Sc2GeP (I41/amd)
functional: ML-r²SCAN
formation energy per atom: -1.21 eV atom⁻¹

monolayer SnS/Zr(0001)
functional: ML-r²SCAN+rVV10
unrelaxed interfacial cleavage energy: 4.71 J m⁻²

Bi3Co/ZrO2 gate stack
functional: ML-r²SCAN
remark: a learned potential made the glass
work of separation with slabs frozen at the interface geometry: 0.16 J m⁻²

C3H8ClNO2 (P21/c), interstitial O, in the growth that favours it most
functional: ML-r²SCAN with HSE06 band edges
remark: further charges may be stable
defect formation energy E^f for a mid-gap Fermi level: 2.09 eV

C11H12ClN3O (P-1)
functional: ML-r²SCAN
optical permittivity ε_opt: 2.97

CuPdTi4 (P4/mmm)
functional: ML-r²SCAN+rVV10
predicted bandgap energy: 0.00 eV

bilayer AlGeSe3
functional: ML-r²SCAN+rVV10
remark: this method failed a lab check
work of separation W_sep: 0.249 J m⁻²

crystalline SnC on amorphous SiO2
functional: ML-r²SCAN
remark: a learned potential made the glass; this method failed a lab check
effective work function: 4.11 eV

Zr2Sm2O7 (P43212)
functional: ML-r²SCAN
α_V/3 at 300 K: 7.9 ppm/K

C16H10AgF6N4O2Sb (P-1)
functional: ML-r²SCAN+rVV10
electron effective mass: 5.3 m_0

Ti3HfN4 (Pm-3m)
functional: ML-r²SCAN, quasi-harmonic to first order
α_V/3 at 300 K (r2SCAN): 7.8 ppm/K

SrSnF6 (R-3)
functional: ML-HSE06
optical permittivity ε_opt: 1.92